ML estimates for materials that may not exist:

| crystal | space group | method | highest LO frequency of the IR-active modes [cm⁻¹] |
|---|---|---|---|
| Ra2Mn(OH)6 | P2_1/c | ML-r2SCAN+U and HSE06 | 3768 |
| Cs2Mo2O7 | P-1 | ML-DFT (r2SCAN) | 961 |